Estimated by a model fitted to DFT

Li on B's site next to Zn on B's site in zinc-blende BAs was studied in surrogate HSE06 (remark: shallow levels aren't counted), where its E(-1/+1) - E_VBM equals 0.27 eV.